Compound & Space group & Functional & Predicted least direct gap slope with log volume [eV] \\
\hline
C$_{8}$H$_{6}$N$_{2}$O$_{4}$ & C222$_{1}$, no. 20 & ML-r2SCAN+rVV10 & 1.59 \\
CaPdO(AsO4) & C2/c & ML-r2SCAN & 0.32 \\
Pd2SiO6 & C2/m & ML-r2SCAN+rVV10 & 0.13 \\
In$_{2}$Au$_{2}$SeTe$_{3}$ & C2, no. 5 & ML-r2SCAN+rVV10 & 0.06 \\
Zn$_{3}$MgCa$_{12}$O$_{16}$ & P$\bar{1}$, no. 2 & ML-r2SCAN & -5.94 \\
Sn$_{4}$LiCs$_{3}$ & P$\bar{6}$m2, no. 187 & ML-r2SCAN & -0.19 \\